# Estimates from a network trained on simulations for known or invented materials (not first-principles results)

ML-SCAN run on Y6Hf33Al14N16 [P2/m] finished: density = 10 g/cm³
ML-r²SCAN+rVV10 run on K3LaAc2S6 [C2/m] finished: density = 4.1 g/cm³
ML-DFT (r2SCAN) run on La3In6PPt6Rh4 [C2/m] finished: density = 11 g/cm³
ML-r²SCAN+rVV10 run on Rh2NbSe3 [P21/m] finished: density = 7.3 g/cm³
ML-DFT (r2SCAN) run on K2LuWO6 [Fm-3m] finished: density = 6.6 g/cm³
ML-DFT (r2SCAN) run on Cs5Dy5Ta6Nb4O35 [P4] finished: density = 6.9 g/cm³
ML-DFT (r2SCAN) run on MgV4S8 [F-43m] finished: density = 3.3 g/cm³
ML-r²SCAN+rVV10 run on SrMgTe2 [I4/mcm] finished: density = 4.7 g/cm³
ML-r²SCAN+rVV10 run on Ca3In2GaBi10 [Amm2] finished: density = 8.4 g/cm³
ML-DFT (r2SCAN) run on BaAl5V2Ni2Pt4 [R3] finished: density = 9.0 g/cm³
ML-r²SCAN+rVV10 run on C5H3CoN8NaO2 [C2/c] finished: density = 2.1 g/cm³
ML-r²SCAN+rVV10 run on K6Mg3I8Cl4 [C2/c] finished: density = 3.1 g/cm³
ML-r²SCAN+rVV10 run on K2AcBiS4 [P2/m] finished: density = 4.6 g/cm³
ML-r²SCAN+rVV10 run on Zn4Cd2Se6O3 [P21/m] finished: density = 5.6 g/cm³
ML-hybrid DFT (HSE06) run on CaLaAlZrN4 [I-4] finished: density = 5.0 g/cm³
ML-DFT (r2SCAN) run on USc15C8 [P1] finished: density = 4.0 g/cm³
ML-r²SCAN+rVV10 run on Zn2Ta5S10 [C2221] finished: density = 7.2 g/cm³
ML-DFT (r2SCAN) run on NbTi3 [R-3m] finished: density = 5.6 g/cm³
ML-DFT (r2SCAN) run on Th2Si2In [P4/mbm] finished: density = 8.7 g/cm³
ML-hybrid DFT (HSE06) run on LiDyTe2 [R-3m] finished: density = 6.1 g/cm³
ML-HSEsol run on Mg4AsN4Te [P-1] finished: density = 3.9 g/cm³
ML-DFT (r2SCAN) run on Th2Sc3Ge6Ru4Au3 [P-43m] finished: density = 10 g/cm³
ML-r²SCAN+rVV10 run on Ge6Ag6N9Na3S3 [P-62c] finished: density = 5.3 g/cm³
ML-DFT (r2SCAN) run on Sr2LaHf2BAu18 [C2] finished: density = 15 g/cm³
ML-r²SCAN+rVV10 run on Ba5Mg5Te6Se4 [P1] finished: density = 4.7 g/cm³
ML-r²SCAN+U run on V6Zn4Pb2O21 [P-1] finished: density = 5.1 g/cm³
ML-DFT (r2SCAN) run on Hf2V3CuAgMo5Rh6 [C2/m] finished: density = 11 g/cm³
ML-DFT (r2SCAN) run on Y4Ga2O [I4/mmm] finished: density = 5.2 g/cm³
ML-r²SCAN+rVV10 run on Th2Al [I4/mcm] finished: density = 10 g/cm³
ML-DFT (r2SCAN) run on Sc4AgP [F-43m] finished: density = 4.2 g/cm³
ML-DFT (r2SCAN) run on YbRh6P4 [P-6] finished: density = 10 g/cm³
ML-DFT (r2SCAN) run on CoPtSi2 [P21/m] finished: density = 10 g/cm³